Compound & Symmetry & Theory & Result \\
\hline
GeMn$_{2}$AlC$_{2}$ & P6$_{3}$/mmc, #194 & ML-r²SCAN & largest spin moment within a sphere 2.2 μB \\
SnSbGaS4 & P21 & ML-r2SCAN+rVV10 and r2SCAN & electron polaron mass 0.7 m_e \\
Gd$_{8}$Zn$_{5}$Ag$_{6}$Ge$_{6}$Pd$_{5}$ & Cmc2$_{1}$, #36 & ML-r²SCAN & states at Fermi level with spin-orbit coupling 0.28 per eV per atom \\
MgVNiHO$_{5}$ & Pnma, #62 & ML-HSE & predicted least direct gap 3.8 eV \\